Machine-learning estimates, not calculations

α-quartz germanium dioxide, Co_i migration, q=+3; surrogate DFT (r2SCAN); migration barrier: 0.45 eV
SiC (space group F-43m), Hf migration by the vacancy mechanism, 3C, on Si's site, paired with a vacancy of Si, charge -1; ML-predicted DFT (r2SCAN); migration barrier: 4.17 eV
corundum alumina, S_i migration, q=0; ML-estimated hybrid DFT (HSE06); migration barrier: 1.5 eV
monoclinic zirconia, Au_i migration, q=+1; ML-DFT (r2SCAN); migration barrier: 2.29 eV
cadmium telluride, N_i migration, q=-2; ML-predicted DFT (r2SCAN); migration barrier: 1.06 eV
rutile titanium dioxide, Mn_i migration, q=+3; surrogate hybrid DFT (HSE06); migration barrier: 1.19 eV